Calculated results with some random noise added

Crystal & Space group & Case & Functional & Acceptor level (0/−) above E_v [eV] \\
\hline
2H-MoS2 & P63/mmc & interstitial H & approximate HSE06 & 1.33 \\